ML-r²SCAN+rVV10 with HSE06 band edges predicts that a Tl(0001) coating on AlF3(11−20) has an electron Schottky barrier of 1.0 eV.